Estimates, from a fitted model

# ML-estimated volume per atom [Å³]; ML-estimated bulk modulus B [GPa]; ML-estimated thermal conductivity [W/(m K)]; ML-estimated melting point [K]; ML-estimated formation enthalpy per atom [eV/at.]
PSI: 29 13.2 2.05 509 -0.18
N4P2I3: 25 15.3 3.49 526 0.11
Gd2NiO5Sr: 13.4 135 2.32 2241 -3.0
Rb2DyGaSi4O12: 15.0 68 1.81 1608 -3.0
Ba2NiH2Se2O2: 18.4 40.8 1.64 1161 -1.7
ZrFeAsTe: 19.7 73 4.29 1540 -0.75
CeSGaSe2: 25 54 1.04 1417 -1.6
RbSnAuS3: 28 17.2 0.69 890 -0.68
Hf2Te4Br2Se11: 28 26.6 0.77 861 -0.56
AlSiBi3 (Pnma): 30 38.2 3.64 641 -0.03
Ba3O7Ti2 (I4/mmm): 14.4 120 1.68 1838 -3.4
Ba6Bi6S17: 28 40.9 0.68 1305 -1.2
Mg4BNbO8: 10.2 143 3.18 1914 -3.0
KScS4O14: 14.4 22.5 2.06 788 -1.9
La3Ge4Pt3: 22 124 5.3 1696 -1.1
TiTeH9C3OF5: 11.0 12.1 1.39 392 -1.1
K5H13C4Cr2O16: 11.6 27.3 1.17 729 -1.4
BAsO3: 12.7 26.0 5.0 690 -2.0
MgHgGeSe4: 26 38.4 0.80 1046 -0.63
C13S3Br2N2F2: 15.4 10.8 2.31 601 0.10
DyBi2BrS4: 25 44.8 0.63 1249 -1.0
EuTbCuTe3: 29 38.4 1.09 1402 -1.4
C3Cl3MgO: 20 12.4 2.54 559 -0.8
Ba2Ta3GaO11: 13.6 124 1.56 1820 -3.1